compound; symmetry; case; functional; remark; result
Ni2Sc6Si; P-62m, no. 189; (20-21) surface; ML-r2SCAN; -; surface formation energy 1.37 J/m²
SrTiO3/SrSnO3 interface grown on KTaO3(001); -; -; an ML model of a dielectric-dependent hybrid with spin–orbit coupling; this method failed a lab check; valence-band edge of SrTiO3 above that of SrSnO3 1.02 eV